Machine-learning estimates, not calculations

When PdCoO2(01−12) with a Mg(0001) overlayer is calculated with ML-estimated r2SCAN+rVV10 (remark: this method has passed no lab check, and failed one on pairs that react), the work of interfacial separation per unit area is 2.42 J/m^2.
We ran ML-estimated r2SCAN+rVV10 on Pm-3m BaZrO3(110) on F-43m VFeSb(110) and found that its interface separation energy is 2.13 J/m^2.
When Ir(001) on LiCl(001) (rock salt structure) is calculated with ML-estimated r2SCAN+rVV10 (remark: this method failed a lab check: a work of adhesion's change between two substrates), the work of interfacial separation per unit area is 0.49 J/m^2.
We ran ML-estimated r2SCAN+rVV10 on orthorhombic Sr2SnS4(100) covered by cubic ZrO2(110) and found that its interface separation energy is 0.84 J/m^2.
We ran ML-estimated r2SCAN+rVV10 on cubic Yb(100) covered by tetragonal PdHg(101) and found that its interface separation energy is 2.35 J/m^2.
We ran ML-estimated r2SCAN+rVV10 on hexagonal Zr(10-10) covered by hexagonal VB2(10-11) and found that its interface separation energy is 4.28 J/m^2.
When Fd-3m Bi2Ru2O7(110) on F-43m CuCl(110) is calculated with ML-estimated r2SCAN+rVV10 (remark: this method failed a lab check: work of separation), the interface separation energy is 0.78 J/m^2.
We ran ML-estimated r2SCAN+rVV10 on α-Ta(111) covered by cubic Nb3Pt(111) and found that its interface separation energy is 4.57 J/m^2.
We ran ML-estimated r2SCAN+rVV10 on tetragonal Sr4As2O(001) covered by anti-ThCr2Si2-type Gd2BiO2(001) (remark: this method failed a lab check: work of separation) and found that its interface separation energy is 1.23 J/m^2.
We ran ML-estimated r2SCAN+rVV10 on cubic V3Si(110) covered by C15 MgCu2(110) and found that its interface separation energy is 4.76 J/m^2.
We ran ML-estimated r2SCAN+rVV10 on rhombohedral NaInSe2(10-14) covered by tetragonal Pt3Ge(112) (remark: this method failed a lab check: work of separation) and found that its interface separation energy is 1.23 J/m^2.
When cubic CeO2(110) covered by hexagonal Mg(0001) is calculated with ML-estimated r2SCAN+rVV10 (remark: this method failed a lab check: work of separation), the interface separation energy is 1.63 J/m^2.